Machine-learning estimates, not calculations

| compound | method | remark | work of separation [J/m²] |
|---|---|---|---|
| P63/mcm Hf5Al3N(10-10) on F-43m GaAs(110) | estimated r2SCAN+rVV10 | this method failed a lab check: work of separation | 2.08 |